Machine-learning estimates, not calculations

ML-predicted r2SCAN+rVV10 predicts that C2/m ZnV2O6(10-1) on I4/mmm Ca2ZnN2(001) has a work of interfacial separation of 1.1 J/m^2.

ML-predicted r2SCAN+rVV10 gives a film of TiSi2 (010) (Fddd) on tetragonal LaOF (100) (remark: this method failed a lab check: work of separation) a work of interfacial separation of 1 J/m^2.

ML-predicted r2SCAN+rVV10 predicts that Fm-3m MgSe(100) on F-43m InP(100) has a work of interfacial separation of 0.5 J/m^2.

ML-predicted r2SCAN+rVV10 gives a film of hexagonal Ru (0001) on rhombohedral Bi2Te2S (0001) (remark: this method failed a lab check: work of separation) a work of interfacial separation of 1.6 J/m^2.

ML-predicted r2SCAN+rVV10 gives Pm-3m VIr3(110) on C2/c Y2MoO6(100) (remark: this method failed a lab check: work of separation) a work of interfacial separation of 2.3 J/m^2.

ML-predicted r2SCAN+rVV10 gives Cmc21 ZrGeTe4(010) on P4mm BaTiO3(110) a work of interfacial separation of 0.4 J/m^2.

ML-predicted r2SCAN+rVV10 predicts that a film of hexagonal Re (10-10) on cubic KCl (100) (remark: this method failed a lab check: work of separation) has a work of interfacial separation of 0.5 J/m^2.

ML-predicted r2SCAN+rVV10 gives a film of hexagonal NbB2 (0001) on hexagonal GaN (0001)A (remark: this method failed a lab check: work of separation) a work of interfacial separation of 4.3 J/m^2.